Learned estimates of DFT results for possibly hypothetical materials

CaSbO3 [R3] was studied in ML-DFT-r2SCAN, where its rate of change of the band gap with pressure equals 16 meV/GPa. Na2HTeSeO5F3 [P21/c] was studied in ML-DFT-r2SCAN, where its rate of change of the band gap with pressure equals 13 meV/GPa. SrGeIrO6 [P-31c] was studied in ML-DFT-r2SCAN, where its rate of change of the band gap with pressure equals -5 meV/GPa. Mg2BeTe3 [Cmc21] was studied in ML-r2SCAN+rVV10, where its rate of change of the band gap with pressure equals -35 meV/GPa. Within ML-DFT-r2SCAN, Sr2SnRuO6 [P21/c] is found to have a rate of change of the band gap with pressure of -4 meV/GPa. CsIn3Sb3IO15 [P-1] was studied in ML-DFT-r2SCAN, where its rate of change of the band gap with pressure equals 60 meV/GPa. Within ML-DFT-r2SCAN, Sr2TlCu2AlO7 [Ima2] is found to have a rate of change of the band gap with pressure of 6 meV/GPa. Zn2HfO4 [Fd-3m] was studied in ML-DFT-r2SCAN, where its rate of change of the band gap with pressure equals 23 meV/GPa. Within ML-r2SCAN+rVV10, C11H15NO2 [P21] is found to have a rate of change of the band gap with pressure of -86 meV/GPa. ordered SrTe0.5Se0.5 [P63/mmc] was studied in ML-r2SCAN+rVV10, where its rate of change of the band gap with pressure equals -55 meV/GPa.